Surrogate-model predictions for materials that may not exist

Task: estimate the ML-r²SCAN+rVV10 with HSE06 band edges result for the SrBiO₃(011)/strontium titanate (100) heterojunction.
Answer: hole barrier from SrBiO₃ into SrTiO₃ 1.25 eV

Task: estimate the ML-r2SCAN result for CaLaFe₃O₇ in P2₁, monoclinic.
Answer: optical permittivity ε_opt 4.99

Q: What does ML-r²SCAN with HSE06 band edges give for a Srᵢ center in Sr₄GeBi₄Se₈ in P1, triclinic (in the growth that favours it most) (remark: further charges may be stable)?
A: The formation energy (EF = Eg/2) is 2.13 eV.

Task: estimate the ML-r2SCAN result for RbAsBrF₃ in P1̄, triclinic.
Answer: electron band mass 2.48 m0

Task: estimate the ML-HSE06+SOC result for the GaAs₁₋ₓSbₓ (x = 0.4375)/AlAs₁₋ₓPₓ (x = 0.0625) heterojunction, (110) orientation, at the in-plane lattice constant of GaAs (remark: this method failed a lab check).
Answer: electron barrier from GaAs₀.₅₆₂₅Sb₀.₄₃₇₅ into AlAs₀.₉₃₇₅P₀.₀₆₂₅ -0.02 eV

Task: estimate the ML-r2SCAN result for the cobalt aluminide–aluminum arsenide (110) interface.
Answer: specific interface energy γi 1.50 J m⁻²

Task: estimate the ML-HSE06 result for a (1 3 0)-oriented surface of YGaTe₃ in Cmc2₁, orthorhombic (from the bulk band edges).
Answer: ionisation energy 5.46 eV

Q: What does ML-r²SCAN, from the Fermi surface give for TiS₂ in P3̄m1, trigonal?
A: The mean free-carrier plasma frequency ωpl is 1.13 eV.

Task: estimate the ML-r2SCAN result for Ca₂CrHf₄V₂Ge₃O₂₄ in C2, monoclinic.
Answer: formation energy per atom -2.82 eV atom⁻¹

Q: What does ML-r²SCAN+rVV10 with HSE06 band edges give for a Ca_S center in Ca₂CdZnS₄ in I4̄2m, tetragonal (remark: further charges may be stable)?
A: The charge-state transition level (1+/0) referenced to the VBM is 2.55 eV.

Q: What does ML-r²SCAN+rVV10 with HSE06 band edges give for the TbNiSb(100)/tin diselenide (0001) heterojunction (remark: 4f levels left out)?
A: The hole barrier from TbNiSb into SnSe₂ is 0.99 eV.

Task: estimate the ML-r2SCAN result for Y₁₄Te₉Rh in C2/m, monoclinic.
Answer: K0 60 GPa

Task: estimate the ML-r²SCAN+rVV10 with HSE06 band edges result for Pmn21 Cu3PSe4(010) on Fm-3m CeO2(110).
Answer: hole barrier from Cu₃PSe₄ into CeO₂ 2.03 eV

Task: estimate the ML-r2SCAN result for a neutral V_Se center in CuSr₂BiSe in P6₃/mmc, hexagonal (Se-rich).
Answer: E_f 5.16 eV

Task: estimate the ML-r2SCAN result for a (0 0 1)-oriented surface of CsPCl₄ in P2₁, monoclinic.
Answer: E_surf 0.06 J m⁻²

Task: estimate the ML-r²SCAN+D3 result for a-GeSiTeSe (atomic ratio Ge:Si:Te:Se = 33:16:16:35) (remark: a learned potential made the glass).
Answer: formation energy -0.09 eV atom⁻¹

Q: What does ML-r2SCAN give for Li₁₂Y₄U₃Te₂Pb₉O₃₇ in P3m1, trigonal?
A: The formation energy per atom is -2.24 eV atom⁻¹.

Q: What does ML-r²SCAN+rVV10 give for amorphous Al41Si29B21Sr9 oxide (remark: a learned potential made the glass)?
A: The formation energy is -3.02 eV atom⁻¹.

Task: estimate the ML-HSE06 result for Sr₆Nb₂SiO₁₃ in I4/mmm, tetragonal.
Answer: optical permittivity ε_opt 3.78

Q: What does ML-r²SCAN+U give for the (010) surface of Ti2VO4 in Cmmm (from the bulk band edges)?
A: The ionisation energy is 4.09 eV.

Q: What does ML-r²SCAN with HSE06's shift give for a-Hf–Si–Ta–O (20.6 at.% Hf, 8.5 at.% Si, 3.6 at.% Ta and 67.3 at.% O) (remark: a learned potential made the glass; this method failed a lab check)?
A: The predicted Tauc band gap is 5.27 eV.

Task: estimate the ML-r2SCAN result for LiZnGeSi₂N₅ in P2₁, monoclinic (remark: without LO-TO splitting).
Answer: highest optical phonon frequency at Γ 963 cm⁻¹

Task: estimate the ML-HSE06 result for LiBiCu2F8 in I422.
Answer: predicted Eg 4.91 eV

Q: What does ML-r2SCAN give for amorphous TaNi alloy (atomic ratio Ta:Ni = 73:27) (remark: a learned potential made the glass)?
A: The density (d) is 15.16 g/cm³.